{"formula": "amorphous Co–Cr–Zr–B (69 at.% Co, 13 at.% Cr, 9 at.% Zr and 9 at.% B)", "xc": "ML-DFT (r2SCAN)", "remark": "a learned potential made the glass", "formation energy E_f [eV per atom]": 0.1}
{"formula": "amorphous SiAlYOx (Si:Al:Y = 46:32:22)", "xc": "ML-r2SCAN+rVV10", "remark": "a learned potential made the glass", "formation energy E_f [eV per atom]": -3.2}
{"formula": "amorphous Zr78Y13N9 oxide", "xc": "ML-r2SCAN+rVV10", "remark": "a learned potential made the glass", "formation energy E_f [eV per atom]": -3.6}
{"formula": "amorphous W34Al33Ni33 oxynitride with 62% N", "xc": "ML-r2SCAN+rVV10", "remark": "a learned potential made the glass", "formation energy E_f [eV per atom]": -1.3}
{"formula": "amorphous Ge25Te63Se12", "xc": "ML-r2SCAN+rVV10", "remark": "a learned potential made the glass", "formation energy E_f [eV per atom]": 0.0}
{"formula": "amorphous SiCaPOx (Si:Ca:P = 70:24:6)", "xc": "ML-r2SCAN+rVV10", "remark": "a learned potential made the glass", "formation energy E_f [eV per atom]": -3.0}
{"formula": "amorphous ZnInGaSnOx (Zn:In:Ga:Sn = 57:18:13:12)", "xc": "ML-r2SCAN+rVV10", "remark": "a learned potential made the glass", "formation energy E_f [eV per atom]": -1.7}
{"formula": "amorphous Si–Sb–Se (28 at.% Si, 49 at.% Sb and 23 at.% Se)", "xc": "ML-r2SCAN+rVV10", "remark": "a learned potential made the glass", "formation energy E_f [eV per atom]": 0.0}